| Compound | Space group | Case | Functional | Result |
|---|---|---|---|---|
| monoclinic B₂H₅C₂N₂(100) slab | P2₁/c | - | an ML model of the study of adsorption in HSE06+D4 (starting from r2SCAN's structures) | adsorption energy ΔE_S calculated with HSE06+D4 0.7 eV |
| Y2Nb3Ge4 | P21/c | (10-2) surface | ML-r²SCAN | E_ads of CH₃ (r2SCAN) -0.2 eV |
| NaMo2O4 | P2/m | (001) surface | ML-RPBE | H adsorption energy (RPBE) 0.4 eV |
| tetragonal SnMgAg₂Se₄(001) slab | I4̄2m | - | an ML model of the study of adsorption in HSE06+D4 (starting from r2SCAN+rVV10's structures) | adsorption energy ΔE_S calculated with HSE06+D4 1.1 eV |
| Hf3SiC | Cmcm | (130) surface | an ML model of the study of adsorption in HSE06 (starting from r2SCAN's structures) | ΔE_ads(CO) at the HSE06 level -2.7 eV |
| trigonal ThAgYTe₄(0001) slab | P31m | - | an ML model of the study of adsorption in HSE06 (starting from r2SCAN's structures) | ΔE_ads(CO) at the HSE06 level -0.3 eV |
| monoclinic TiMgHf₇Ca₇N₁₂(111) slab | C2/m | - | an ML model of the study of adsorption in HSE06 (starting from r2SCAN's structures) | ΔE_ads(OH) at the HSE06 level -2.4 eV |
| YRh2B | Cmcm | (021) surface | ML-RPBE | O adsorption energy (RPBE) -1.4 eV |
| tetragonal Bi₅AgGa₂La₂As₂(100) slab | P4̄m2 | - | ML-RPBE | H adsorption energy (RPBE) 0.1 eV |
| Mg3Cu4P4 | Immm | (015) surface | an ML model of the study of adsorption in HSE06+D4 (starting from r2SCAN's structures) | adsorption energy ΔE_H calculated with HSE06+D4 -0.4 eV |
| rhombohedral Sb₁₆Te₃(011̄5) slab | R3̄m | - | ML-RPBE | CO adsorption energy (RPBE) 0.0 eV |
| monoclinic C₁₂H₈CoN₄(201̄) slab | C2/c | - | an ML model of the study of adsorption in HSE06+D4 (starting from r2SCAN's structures) | adsorption energy ΔE_S calculated with HSE06+D4 0.4 eV |
| hexagonal Ti₁₉Er₅P₁₂(101̄0) slab | P6̄2m | - | an ML model of the study of adsorption in HSE06+D4 (starting from r2SCAN's structures) | adsorption energy ΔE_O calculated with HSE06+D4 -3.8 eV |
| RhPt2Ge3 | R-3c | (12-32) surface | ML-RPBE | CO adsorption energy (RPBE) -0.9 eV |
| tetragonal SnSrSi₃(101) slab | I4mm | - | ML-r²SCAN | E_ads of OOH (r2SCAN) 2.1 eV |
| rhombohedral TaHfCP(101̄4) slab | R3m | - | ML-BEEF-vdW, on RPBE's structures | E_ads of OH (BEEF-vdW) -1.4 eV |
| cubic BiZr₇(110) slab | Fm3̄m | - | ML-RPBE | H adsorption energy (RPBE) -0.9 eV |
| SnPd9Ru12Pt6 | I-43m | (411) surface | ML-RPBE | H adsorption energy (RPBE) -0.5 eV |
| LuNb4N6 | Cmcm | (130) surface | an ML model of the study of adsorption in HSE06+D4 (starting from r2SCAN's structures) | adsorption energy E_ads of CO calculated using HSE06 with the D4 dispersion correction -1.5 eV |
| orthorhombic CuAlMo(010) slab | Fdd2 | - | an ML model of the study of adsorption in HSE06 (starting from r2SCAN's structures) | HSE06 ΔE_ads(H) -0.7 eV |
| orthorhombic CaC₄(101) slab | Pnma | - | an ML model of the study of adsorption in HSE06 (starting from r2SCAN's structures) | HSE06 ΔE_ads(H) -0.4 eV |
| rhombohedral MgGeO₃(011̄2) slab | R3̄ | - | ML-RPBE | H adsorption energy (RPBE) 0.3 eV |
| Pt6SbNi | P4/mmm | (112) surface | ML-RPBE | H adsorption energy (RPBE) -0.4 eV |
| Cr2TiCN2 | P-3m1 | (0001) surface | an ML model of the study of adsorption in HSE06 (starting from r2SCAN's structures) | HSE06 ΔE_ads(N) -0.1 eV |